Predictions of a model fitted to DFT.

Crystal  Space group  Method  E_coh per atom [eV/atom]
Ca1 Mg3 Nb5  I4mm, #107  ML-r2SCAN  4.25
SrTa3Nb3Pd4Pt5  Pm  ML-r2SCAN  6.21
ordered Zn0.8Cd0.2Se  Cm, #8  ML-r2SCAN  2.76
TcBr2F2  Immm  ML-r2SCAN+rVV10  3.68
Pd2 Pt1 Sn2  Cmc2_1, #36  ML-r2SCAN  4.58
GdZn3As3  R-3  ML-r2SCAN  3.11
Rb3H3P2O8  C2/m  ML-r2SCAN  4.51
Ag5 Bi1 Te6  C2/m, #12  ML-r2SCAN+rVV10  2.82
Ge2 Ir1 Si1  F-43m, #216  ML-r2SCAN  4.95
Cs3 F8 Nb1  P6_3mc, #186  ML-r2SCAN  4.56
Mg3 Rh4 Sn4  Immm, #71  ML-r2SCAN  4.02
Rh1 Sc2 Sn1  P2_1/m, #11  ML-r2SCAN  5.02